Surrogate-model predictions

Within ML-predicted r2SCAN, Te(i) carrying total charge 0 in CaF2 in Fm-3m (fluorite-type) is found to have a migration barrier of 0.74 eV.
Ta on interstitial sites [+1] in SnO in P4/nmm (tetragonal) was studied in ML-r2SCAN, where its activation energy for migration equals 1.17 eV.
The Re_Si-V_Si pair in TiSi2 in Fddd (C54) was studied in estimated r2SCAN, where its diffusion barrier equals 2.22 eV.
Pd on interstitial sites in charge state +1 in diamond was studied in ML-predicted HSE06, where its migration energy equals 2.37 eV.
Within ML-estimated r2SCAN, mobile interstitial Ga with charge +3 in Si3N4 in P63/m (β-phase) is found to have an energy barrier for diffusion (excluding formation) of 0.1 eV.
Interstitial Fe carrying total charge +3 in wurtzite AlN was studied in ML-HSE06, where its migration barrier equals 2.13 eV.
Interstitial W atoms, q = 0 in zinc-blende CdTe was studied in ML-r2SCAN, where its migration enthalpy equals 0.83 eV.
Within ML-predicted r2SCAN, the Ba_Si–V_Si complex in the +2 charge state in silicon is found to have a migration barrier of 2.58 eV.
Within estimated r2SCAN, the +3 state of interstitial Ta in Al2O3 (θ-phase) is found to have a migration barrier of 1.62 eV.
Diffusing W interstitials with charge +2 in zinc-blende GaSb was studied in surrogate HSE06, where its migration barrier equals 1.3 eV.
Within estimated HSE06, Mn migration by the interstitial mechanism in GaN in P63mc (wurtzite, charge +3) is found to have a diffusion barrier of 1.34 eV.
Within estimated HSE06, P(O) diffusing via V(O) with charge -1 in β-Ga2O3 is found to have an energy barrier for diffusion (excluding formation) of 3.94 eV.